{"formula": "AgAu4Zn3", "sg": "I4/mmm", "xc": "ML-r2SCAN meta-GGA", "K0 [GPa]": 133}
{"formula": "a-SiO2/(Be,Mg)Ox/a-HfO2 (interlayer with Be:Mg = 50:50 and 10.9×10¹⁴ cations cm⁻²)", "xc": "ML-r2SCAN meta-GGA", "remark": "a learned potential made the glass; this method failed a lab check; the HfO2 is largely crystalline", "Vth change [V]": -0.148}